Surrogate-model predictions for real and hypothetical materials (not simulated directly):

We ran ML-DFT-r2SCAN on the (110) Sn$_{17}$Te$_{16}$PtAu surface (I4/mmm) and found that its WF is 4.39 eV.

We ran ML-r2SCAN+rVV10 with HSE06 band edges on interstitial Cs in Bi$_{2}$Se$_{3}$ (R$\bar{3}$m) (at the allowed chemical potentials that minimize its formation energy) (remark: further charges may be stable) and found that its defect formation energy E^f for a mid-gap Fermi level is 2.02 eV.